Rough figures, taken from calculations and perturbed at random

We ran approximate HSE06 on a vacant O site in theta-Al2O3 and found that its transition level above valence band (+2/0) is 3.56 eV.